ML-HSE06 with spin–orbit coupling gives ZnS0.625Se0.125Te0.25/ZnS0.6875Se0.25Te0.0625 on ZnSe(001) (remark: this method failed a lab check) an electron barrier from the first layer into the second of -0.01 eV.

ML-r²SCAN gives Y₃Ti₃N [#156] an estimated band gap of 0.00 eV.

ML-r2SCAN+rVV10 gives Ba2PtSc3 [P21/c] an estimated band gap of 0.00 eV.

ML-r2SCAN+rVV10 predicts that amorphous Ge36Te33Sn31 oxide (remark: a learned potential made the glass) has a Young's modulus of 64 GPa.

ML-HSE06 with spin–orbit coupling gives CdS0.375Se0.5625Te0.0625/Al0.5625Ga0.4375As on ZnTe(001) (remark: this method failed a lab check) an electron barrier from the first layer into the second of 0.65 eV.

ML-r2SCAN with HSE06's shift gives amorphous As25Sb13Al29Bi33 (remark: a learned potential made the glass; this method failed a lab check) an estimated Tauc gap of 0.97 eV.

ML-r2SCAN+rVV10 gives monoclinic NdNbO₄ (010) deposited on tetragonal RbN₃ (001) (remark: this method failed a lab check) a work of separation of 0.68 J/m².

ML-r2SCAN+rVV10 gives a Ba₃Si₂B₆O₁₆(001) slab [#2] a surface energy of 0.79 J/m2.

ML-r2SCAN+rVV10 gives orthorhombic MoO₃ (100) deposited on rhombohedral Sb₂Te₂Se (0001), lattice match 2 (remark: this method failed a lab check) a work of separation of 0.27 J/m².

ML-HSE06 with spin–orbit coupling gives the InAsSb (Sb fraction 0.3125)/ZnTe heterojunction on GaSb(110) (remark: this method failed a lab check) a hole barrier from the first layer into the second of 0.51 eV.

ML-HSE06 with spin–orbit coupling gives the AlGaSb (Al fraction 0.4375)/InAsP (P fraction 0.9375) heterojunction on In₀.₇₅Ga₀.₂₅As(001) (remark: this method failed a lab check) an electron barrier from the first layer into the second of -0.77 eV.

ML-r2SCAN+rVV10 with HSE06 band edges predicts that W-site Sc (Sc_{W}) in W₂MoSe₆ [#187] (remark: further charges may be stable) has a transition level above valence band (0/-1) of 0.23 eV.

ML-r²SCAN gives PdSi2 [P-3m1] a bulk modulus of 131 GPa.

ML-r2SCAN+rVV10 predicts that a La₃NTe(101̄0) slab [#194] has a surface energy of 0.76 J/m2.

ML-r2SCAN+rVV10 gives Immm Na2PtO2(001) on I4/mcm SrS2(112) (remark: this method failed a lab check) a work of separation of 0.85 J/m².

ML-r2SCAN+rVV10 predicts that ScZrS2 [R-3m] has a formation energy of -1.93 eV/atom.